Provenance: each value below was estimated by a machine-learned model emulating the named method, and none was calculated or measured. Some random noise has been added.

Entry for the Cr(110)/antifluorite-type Na2O(111) interface with 6.7 atoms/nm² of O (remark: not checked against measurements): ML-estimated r2SCAN relaxed work of separation (impurity left on the energetically preferred surface) = 0.43 J/m2.
The ML-estimated HSE06 prediction for the pair binding energy of Be at a site normally held by Ge with the N_Ge substitutional defect as its nearest neighbour in Ge (Fd-3m) (remark: all defects neutral) is 1.32 eV.
In ML-estimated HSE06, the binding energy associated with an interstitial vanadium atom and a single Pt interstitial in adjacent positions in the SiGe (F-43m) lattice (remark: all defects neutral) is 1.0 eV.
Question: For the SeAsV cluster in Ge (Fd-3m), what is the full dissociation energy (cost of separating the cluster into a vacancy and individual dopants, all neutral) in ML-estimated HSE06? Answer: 3.95 eV.
Within the ML-estimated r2SCAN approximation, the interface segregation energy (referenced to the dopant inside the semiconductor, negative if the best interface site attracts it) for Ni3Sn4 (relaxed from COD 2106093) on Si(001) with the B_i defect at the interface (remark: an idealized interface) takes the value -2.6 eV.
The ML-estimated HSE06 data give the defect-pair binding energy (all species neutral, positive for attraction) for Y on the Ge sublattice as a nearest neighbour of the Nb_i defect in Ge as about 2.6 eV.
